Surrogate-model predictions

ML-r2SCAN+rVV10 gives MoSi₂(001) with a RhSi(100) overlayer a work of separation of 3.25 J/m^2.